Throughout this document, values are a machine-learned model's estimates of what the named functional would produce, not calculations or measurements. Some random noise has been added.

This section concerns the Pd(111)/Pt-terminated PtCoO2(0001) interface after the addition of a sheet density of 4.2e14 H atoms per cm² (remark: this method has passed no lab check, and failed one on pairs that react), whose interfacial work of separation (both surfaces relaxed, impurity retained by the one that binds it more strongly) in ML-estimated r2SCAN+rVV10 is 4.1 J m⁻².
For the film-substrate work of separation (including relaxation, with the impurity remaining on the surface where it is more stable) of NbN(001) coated with Cr(110), with 1.7e14 atoms/cm² of C at the boundary (remark: not checked against measurements), ML-estimated r2SCAN meta-GGA yields 2.7 J m⁻².
We consider Ni(111) on WO3(010) with 1.4e15 O atoms per square centimetre between them (remark: this method failed a lab check: a work of adhesion's change between two substrates), for which the ML-estimated r2SCAN+rVV10 work of separation (relaxed separated slabs minus the joined interface, per unit area, with the impurity on its preferred side) is 0.53 J m⁻².
With exchange and correlation described by ML-estimated r2SCAN meta-GGA, the relaxed work of separation (impurity left on the energetically preferred surface) for WO3(010) coated with Pt(001), with F at a dose of 3.6e14 cm^-2 at the boundary (remark: not checked against measurements) is about 0.7 J m⁻².
In the ML-estimated r2SCAN meta-GGA description of YOF(0001) coated with Al3Sc(111), with H at an areal density of 6.9 nm^-2 at the boundary (remark: not checked against measurements), the relaxed work of adhesion is 0.4 J m⁻².
At the ML-estimated r2SCAN+rVV10 level, the work of separation for an interface holding C at 1/3 monolayer coverage between Pd(001) and NbN(001) (remark: this method has passed no lab check, and failed one on pairs that react) is 1.9 J m⁻².
